Properties predicted by machine learning (not calculations).

Calculations on tetragonal Ag3Cu2F7 in I4/mmm with ML-DFT (r2SCAN) yield an enthalpy of formation of -1.44 eV atom⁻¹.